Estimates for ideal, clean interfaces

Within estimated r2SCAN+rVV10, Pt3Si(10-1)/TaN(10-11) (P-62m) is found to have a work of separation of 3.07 J/m².
Pd(111)/cubic ZnS(111)A was studied in estimated r2SCAN+rVV10 (remark: this method failed a lab check: work of separation), where its work of separation equals 1.97 J/m².
Within estimated r2SCAN+rVV10, Nb3Pt(111)/SrZn2As2(0001) (remark: this method failed a lab check: work of separation) is found to have a work of separation of 2.86 J/m².
Within estimated r2SCAN+rVV10, Ta2C(0001)/Nb6C5(110) is found to have a work of separation of 4.4 J/m².